# Predictions of a model fitted to DFT for known or invented materials

Calculations on HgBe4S5 (space group Pnma) with ML-r2SCAN+rVV10 (remark: without LO-TO splitting) yield a highest optical phonon frequency at Γ of 678 1/cm.
With ML-r²SCAN, we obtain for Ba3MgSi2O8 (space group C2/c) (remark: without LO-TO splitting) a highest optical phonon frequency at Γ of 979 1/cm.
Calculations on BaRaAg2F12 (space group P-62m) with ML-r²SCAN (remark: without LO-TO splitting) yield a highest optical phonon frequency at Γ of 584 1/cm.
With ML-r²SCAN, we obtain for HgHf2Zr3Ta2O16 (space group P1) (remark: without LO-TO splitting) a highest optical phonon frequency at Γ of 828 1/cm.
With ML-r²SCAN, we obtain for K2LiY(BH4)6 (space group Fm-3) (remark: without LO-TO splitting) a highest optical phonon frequency at Γ of 2559 1/cm.
Calculations on Li4TaVO6 (space group P21) with ML-r2SCAN+U (remark: without LO-TO splitting) yield a highest optical phonon frequency at Γ of 762 1/cm.
Calculations on Sr2Cu3O5 (space group Cmmm) with ML-r²SCAN (remark: without LO-TO splitting) yield a highest optical phonon frequency at Γ of 590 1/cm.
Calculations on BaCd3Hg2Te4S2 (space group P-3) with ML-r2SCAN+rVV10 (remark: without LO-TO splitting) yield a highest optical phonon frequency at Γ of 293 1/cm.
Calculations on Bi2Te2S (space group P-3m1) with ML-r²SCAN (remark: without LO-TO splitting) yield a highest optical phonon frequency at Γ of 202 1/cm.
Calculations on Zr3ZnNi2Au6O12 (space group C2/m) with ML-r2SCAN+U (remark: without LO-TO splitting) yield a highest optical phonon frequency at Γ of 694 1/cm.
Calculations on NiNSe (space group C2/m) with ML-r2SCAN+U+rVV10 (remark: without LO-TO splitting) yield a highest optical phonon frequency at Γ of 2528 1/cm.
Calculations on KLiU2S4 (space group Cmcm) with ML-r²SCAN (remark: without LO-TO splitting) yield a highest optical phonon frequency at Γ of 395 1/cm.
Calculations on SrCuF4 (space group I4/mcm) with ML-PBEsol+U (remark: without LO-TO splitting) yield a highest optical phonon frequency at Γ of 491 1/cm.
Calculations on Ta3Be3CuRe2W3 (space group F-43m) with ML-r²SCAN (remark: without LO-TO splitting) yield a highest optical phonon frequency at Γ of 528 1/cm.
Calculations on K2Ga2Sb2O7 (space group P-3m1) with ML-r2SCANh (remark: without LO-TO splitting) yield a highest optical phonon frequency at Γ of 926 1/cm.
With ML-r2SCANh, we obtain for Dy2MoSO5 (space group P-31c) (remark: without LO-TO splitting) a highest optical phonon frequency at Γ of 818 1/cm.
With ML-r²SCAN, we obtain for HgAlPSe (space group Pca2_1) (remark: without LO-TO splitting) a highest optical phonon frequency at Γ of 423 1/cm.
Calculations on ScPt2Pd (space group Cmcm) with ML-r²SCAN (remark: without LO-TO splitting) yield a highest optical phonon frequency at Γ of 236 1/cm.
With ML-HSE06, we obtain for Rb3K3Lu4O9 (space group R3m) (remark: without LO-TO splitting) a highest optical phonon frequency at Γ of 595 1/cm.
Calculations on Pb3Nb4O13 (space group R3m) with ML-r2SCANh (remark: without LO-TO splitting) yield a highest optical phonon frequency at Γ of 922 1/cm.
With ML-r2SCANh, we obtain for CaGa2N2 (space group P63/mmc) (remark: without LO-TO splitting) a highest optical phonon frequency at Γ of 600 1/cm.
With ML-HSE06, we obtain for Zn4HgGeS6 (space group I-4) (remark: without LO-TO splitting) a highest optical phonon frequency at Γ of 344 1/cm.
With ML-r²SCAN, we obtain for MgZn2O3 (space group P6_3mc) (remark: without LO-TO splitting) a highest optical phonon frequency at Γ of 583 1/cm.
With ML-HSE06, we obtain for Na3NpO4 (space group P6_3/m) (remark: without LO-TO splitting) a highest optical phonon frequency at Γ of 667 1/cm.